Estimates, from a fitted model

# ML-estimated volume per atom [Å³]; ML-estimated enthalpy of formation [eV/atom]; ML-estimated linear thermal expansion coefficient [×10⁻⁶ K⁻¹]; ML-estimated Debye temperature [K]; ML-estimated point of fusion [K]
GdMgRh: 21.0 -0.59 13.5 220 1223
H12RuC6N6O8: 10.28 -0.53 26.0 290 440
La2Hg2SiO7: 14.68 -2.57 9.8 300 1540
B4BaCoH3O10: 10.13 -2.24 14.2 440 1043
AsErORu: 15.95 -1.97 10.9 310 1909
Ga3Li3O16Si3W2: 10.88 -2.53 7.8 490 1452
Br3Cl6InN3P3: 26.3 -0.69 25.1 160 443
Co2Cu3Sr: 15.74 0.02 16.2 300 1155
Li2.2H0.8Pr2B3O9: 10.27 -2.93 14.5 460 1329
V2Mn2H8C2N2O7: 10.24 -1.23 13.3 390 843
Cl3Ga2La3: 26.5 -1.82 16.9 240 1278
Cl4GaI: 31.3 -0.93 29.1 140 381
Eu2P2Pb: 27.5 -1.08 16.3 210 1578
H3Li5O5P2Pb: 12.46 -1.62 21.0 330 830
Br2F6H18P2Tc: 11.98 -0.84 30.7 200 302
Cu2SnTm: 17.74 -0.46 16.4 290 1438